AgCu₂Pd₂Sc (No. 44), (112) surface; ML-r2SCAN; surface energy 1.49 J/m2